# Learned estimates of DFT results (not simulated directly)

With ML-r2SCAN, we obtain for Si(110) covered by HfW2, with segregated O an interface energy of -0.7 J/m².
Calculations on Ni3Ge on N-terminated diamond(110) with ML-r2SCAN yield an interface energy of 5.1 J/m².
Calculations on HfSn on Si(110), with segregated S with ML-r2SCAN yield an interface energy of 0.1 J/m².
Calculations on CdSe(000-1) covered by NbPt2 with ML-r2SCAN yield an interface energy of 1.2 J/m².